| Crystal | Theory | Remark | Hole barrier from the first layer into the second [eV] |
|---|---|---|---|
| CaSnO3–SrHfO3 heterointerface on a (001) GdScO3 substrate | an ML model of a dielectric-dependent hybrid+SOC | this method failed a lab check | -0.31 |
| β-Ga2O3–β-Al0.25In0.5Ga1.25O3 heterointerface on a (010) β-In0.25Ga1.75O3 substrate | an ML model of a dielectric-dependent hybrid+SOC | this method failed a lab check | -0.10 |
| BaSnO3–BaTi0.5Zr0.5O3 heterointerface on a (001) BiInO3 substrate | an ML model of a dielectric-dependent hybrid+SOC | this method failed a lab check | -0.43 |
| PbHfO3–Ba0.5Sr0.5Sn0.75Ge0.25O3 heterointerface on a (001) YInO3 substrate | an ML model of a dielectric-dependent hybrid+SOC | this method failed a lab check | 1.21 |
| PbZr0.25Ti0.75O3/NaTaO3 on SrHf0.75Ti0.25O3(001) | an ML model of a dielectric-dependent hybrid+SOC | this method failed a lab check | 0.98 |
| SrTi0.75Zr0.25O3–BaGe0.25Ti0.75O3 heterointerface on a (001) LaScO3 substrate | an ML model of a dielectric-dependent hybrid+SOC | this method failed a lab check | -0.13 |
| Na0.5K0.5TaO3–CaSn0.75Hf0.25O3 heterointerface on a (001) LSAT substrate | an ML model of a dielectric-dependent hybrid+SOC | this method failed a lab check | 0.41 |
| PbSnO3–Ba0.5Pb0.5Hf0.5Ti0.5O3 heterointerface on a (001) LaAlO3 substrate | an ML model of a dielectric-dependent hybrid+SOC | this method failed a lab check | -0.18 |
| PbSn0.75Hf0.25O3–LaInO3 heterointerface on a (001) K0.5Na0.5Ta0.5Nb0.5O3 substrate | an ML model of a dielectric-dependent hybrid+SOC | this method failed a lab check | 0.39 |
| La0.5Bi0.5Ga0.5Y0.5O3–Ca0.5Sr0.5HfO3 heterointerface on a (001) SrTiO3 substrate | an ML model of a dielectric-dependent hybrid+SOC | this method failed a lab check | 1.21 |
| LaLuO3–KTaO3 heterointerface on a (001) SrZr0.5Sn0.5O3 substrate | an ML model of a dielectric-dependent hybrid+SOC | this method failed a lab check | 0.23 |
| SrSnO3–SrHfO3 heterointerface on a (001) BaHf0.25Ti0.75O3 substrate | an ML model of a dielectric-dependent hybrid+SOC | this method failed a lab check | -0.20 |